Wherever a method is named below, the value is a machine-learned estimate of what it would give, not a calculation or measurement. Some random noise has been added.

For an interstitial Li atom attached to a vacancy with one Ga on neighbouring lattice sites in diamond-cubic Ge (Fd-3m), we find the estimated HSE06 interstitial detachment energy (cost of moving the added interstitial far from the cluster, all species neutral) to be 1.48 eV.
This section concerns Ag substituting for Si next to the S interstitial in zinc blende SiGe (an ordered alloy), whose complex binding energy (neutral pair from neutral constituents, energy cost of separating the pair) in estimated HSE06 is 1.0 eV.
The estimated HSE06 number for the association energy (positive = bound) for neutral pair from neutral constituents of Li on Si's site next to Se on Si's site in diamond cubic Si (Fd-3m) is 2.8 eV.
The E<sub>b</sub> (neutral pair from neutral constituents, positive if bound) that estimated HSE06 assigns to a pair made of a vanadium interstitial and Bi at the Si position in zinc-blende Si<sub>0.5</sub>Ge<sub>0.5</sub> (ordered arrangement of the alloy atoms) is -0.01 eV.
In the estimated HSE06 description of an interstitial Mo atom attached to the vacancy-dopant cluster P3V in α-germanium, the trapping energy (energy released when the neutral cluster binds one more neutral interstitial) is about 3.5 eV.
We report the estimated HSE06 Eb (neutral defects, > 0 is attractive) for Ga on Si's site next to Na on Ge's site in zinc-blende SiGe (F-43m, an ordered alloy) as about 0.76 eV.
Method: estimated HSE06; property: total cluster binding energy; structure: the dopant-decorated vacancy N2CV in elemental silicon (remark: all defects neutral); value: 5.3 eV.
Question: For a pair made of interstitial Al and interstitial vanadium in α-Ge, what is the Eb (positive means attraction) for neutral pair from neutral constituents in estimated HSE06? Answer: 0.9 eV.
With estimated HSE06, the incremental binding energy (separate cluster and interstitial minus the combined complex, all neutral) for a vacancy with three N on neighbouring lattice sites in diamond cubic Si (Fd-3m) with the C_i defect attached is 1.1 eV.
For hydrogen substituting for germanium next to platinum substituting for silicon in zinc-blende SiGe (ordered alloy), we find the estimated HSE06 binding energy of the complex (neutral defects, energy cost of separating the pair) to be 2.4 eV.
For the total association energy (energy released when the vacancy and all dopants come together, all species neutral) for a vacancy with one N and three Al on neighbouring lattice sites in diamond cubic Si, the estimated HSE06 value is 5.3 eV.
In this work, the E$_{b}$ (energy released on pairing) for neutral pair from neutral constituents for the Al-Zn pair (Al$_{i}$–Zn$_{i}$) in silicon at the estimated HSE06 level is 1.06 eV.
Note on B_Ge-Fe_Ge in zinc blende SiGe (F-43m, an ordered alloy): association energy (neutral pair from neutral constituents, positive if bound) with estimated HSE06 is about 0.23 eV.
For a vacancy of Si next to F on Ge's site in zinc-blende SiGe (F-43m, an ordered alloy), the estimated HSE06 E_bind for neutral pair from neutral constituents (positive if bound) is about 2.1 eV.
What does estimated HSE06 give for the sequential binding energy (energy with which the preformed neutral cluster holds one further neutral interstitial) of one Nb atom in an interstitial position attached to the vacancy-centred In3V cluster in diamond-cubic Ge? 1.8 eV.
Estimated HSE06 | the Mn-O pair (Mn_Si–O_Si) in zinc-blende SiGe (F-43m, ordered mixed crystal) | binding energy of the complex (> 0 is attractive) for neutral pair from neutral constituents | 1.4 eV
